Calculated results with some random noise added

With approximate HSE06, we obtain for N migration by the vacancy mechanism in GaP (F-43m) (zinc-blende, on P's site, paired with a vacancy of P, charge +1) (remark: At the lowest form or the saddle a carrier is only weakly bound, and spreads over much of the supercell) a migration barrier (in all three dimensions) of 2.91 eV.